Estimated by a model fitted to DFT

ML-predicted r2SCAN+rVV10 gives a VNi3 (001)/Yb3Si5 (10-11) stack an interfacial work of separation of 3.32 J/m².
ML-predicted r2SCAN+rVV10 predicts that a SrCu2O2 (101)/Na2Se (111) stack has an interfacial work of separation of 0.62 J/m².
ML-predicted r2SCAN+rVV10 gives Fm-3m K2PdCl6(110) on Pm-3m PbTiO3(110) an interfacial work of separation of 0.47 J/m².
ML-predicted r2SCAN+rVV10 predicts that a ZrMo2 (110)/YScO3 (100) stack (remark: this method failed a lab check: work of separation) has an interfacial work of separation of 2.39 J/m².
ML-predicted r2SCAN+rVV10 predicts that Pnma Sn2S3(001) on P-3m1 CaI2(0001) has an interfacial work of separation of 0.17 J/m².
ML-predicted r2SCAN+rVV10 gives a LuIr2 (100)/Ta2C (0001) stack an interfacial work of separation of 5.11 J/m².
ML-predicted r2SCAN+rVV10 gives a TaN (10-10) (P-6m2)/YSi (010) stack an interfacial work of separation of 2.24 J/m².
ML-predicted r2SCAN+rVV10 predicts that P4/mmm FePt(001) on Pm-3m NbIr3(111) has an interfacial work of separation of 4.98 J/m².
ML-predicted r2SCAN+rVV10 gives Cmcm BaZnOS(110) on I-42d AgGaTe2(101) an interfacial work of separation of 1.1 J/m².
ML-predicted r2SCAN+rVV10 gives a TaRu (110)/BaZnOS (001) stack (remark: this method failed a lab check: work of separation) an interfacial work of separation of 1.5 J/m².
ML-predicted r2SCAN+rVV10 predicts that a TbZn (110)/VIr3 (100) stack has an interfacial work of separation of 4.42 J/m².
ML-predicted r2SCAN+rVV10 predicts that an YbIn (111)/tetragonal GeO2 (101) stack (remark: this method failed a lab check: work of separation) has an interfacial work of separation of 2.1 J/m².